Learned estimates of DFT results for real and hypothetical materials (not calculations)

1. Cs2Pb(CO3)2 (space group R-3m): ML-r2SCAN+SOC r2SCAN+SOC band gap 3.6 eV
2. Fr2KSb (space group P63/mmc, #194): ML-r2SCAN+SOC r2SCAN+SOC band gap 0.3 eV
3. AlBa3Sb3 (space group Cmce, #64): ML-r2SCAN+SOC r2SCAN+SOC band gap 0.6 eV
4. O9Ru2Si2 (space group P1, #1): ML-r2SCAN+SOC r2SCAN+SOC band gap 0.8 eV
5. C17H22La2O2 (space group P1, #1): ML-r2SCAN+SOC r2SCAN+SOC band gap 3.3 eV
6. Ag2Ba2F2SeTe (space group P4mm, #99): ML-r2SCAN+SOC r2SCAN+SOC band gap 1.6 eV
7. Al3As2LiTe2 (space group P-4m2, #115): ML-r2SCAN+SOC r2SCAN+SOC band gap 1.5 eV
8. Be3Hg9LiP2S18Y (space group Cc, #9): ML-r2SCAN+SOC r2SCAN+SOC band gap 1.5 eV
9. Na4RbSb3Si (space group P-4, #81): ML-r2SCAN+SOC r2SCAN+SOC band gap 0.9 eV
10. Pd3GeO8 (space group R-3m): ML-r2SCAN+SOC r2SCAN+SOC band gap 1.6 eV
11. C16H24NaI2O8 (space group P-1, #2): ML-r2SCAN+SOC r2SCAN+SOC band gap 2.3 eV
12. C9H13NO6F (space group P21, #4): ML-r2SCAN+SOC r2SCAN+SOC band gap 4.2 eV
13. Cs3Nb2O8Sc (space group P-3m1, #164): ML-r2SCAN+SOC r2SCAN+SOC band gap 4.7 eV
14. Ba4Bi4Cl4OS7 (space group P3m1, #156): ML-r2SCAN+SOC r2SCAN+SOC band gap 1.1 eV
15. Bi2Mg2O13Sn4 (space group P-1, #2): ML-r2SCAN+SOC r2SCAN+SOC band gap 3.0 eV
16. C11H21OsO4 (space group P21): ML-r2SCAN+SOC r2SCAN+SOC band gap 1.8 eV